Estimates, from a fitted model

ML-estimated band gap E_g [eV]:
BaLi$_{0.25}$Na$_{1.75}$SnS$_4$: 3.08
Ba$_3$Sc$_2$O$_6$ (I4/mmm, No. 139): 3.98
In$_4$CaS$_7$: 2.12
Ge0.25Si0.75C: 2.87
Cu$_3$NbS$_{3.82}$Te$_{0.18}$: 2.45
Rb$_{0.03}$Ag$_{1.97}$NiAlF$_7$: 4.39
Ag$_2$SiTe$_3$: 0.88
RbCl0.7Br0.3: 7.57
Br$_6$CdCs$_4$: 4.80
Zn0.8Mn0.2Te: 2.26
Rb$_3$CeHgWS$_7$: 2.29
Cs$_{10}$CuNi$_2$Bi$_2$Cl$_{22}$: 2.18
In0.91Rh0.09RuO4: 0.64
InCuSe$_{1.75}$S$_{0.25}$: 0.99
AgBi(AsSe$_3$)$_2$: 1.02
K$_2$SrGa$_3$Se$_6$: 2.52
BaNb$_2$V$_2$O$_{11}$: 2.09
PrErSe$_3$: 1.60
(NH4)2PbBr4: 3.18
La$_{1.94}$Sc$_{0.06}$Sn$_2$O$_7$: 4.33
Te$_{0.58}$Se$_{0.42}$: 0.89
K$_2$Na$_{0.08}$Li$_{1.92}$GeO$_4$: 5.27
CsSmZnS$_3$: 3.23
Nb$_6$Zn$_2$Pt$_9$SeS$_{25}$: 1.16